* amorphous Pb0.59B0.32Mg0.09O1.16: ML-r²SCAN (remark: a learned potential made the glass) static dielectric constant 16.3
* film of I4/mmm Pt2Si(101) on P-6m2 MoC(10-10), coincidence cell 2: ML-r2SCAN+rVV10 (remark: this method failed a lab check) work of separation 3.04 J/m²
* GaAs with an a-Mg2Nb2O7 overlayer: ML-r2SCAN with hybrid band edges (remark: a learned potential made the glass; this method failed a lab check) electron barrier 1.13 eV
* CaThSb2 in R-3m, (0001) facet: ML-r²SCAN surface energy 0.74 J/m2
* Nb24BiRh7S48 in Pmmm, (001) facet: ML-r2SCAN+D4 work function 5.09 eV
* amorphous La86Lu14 oxide: ML-r2SCAN with HSE06's shift (remark: a learned potential made the glass; this method failed a lab check) estimated Tauc gap 4.85 eV
* Sr2MnPtO6 in C2/m: ML-r2SCAN+U shear modulus 50 GPa
* amorphous Sn7Ge93: ML-r2SCAN+rVV10 (remark: a learned potential made the glass) density 5.49 g/cm³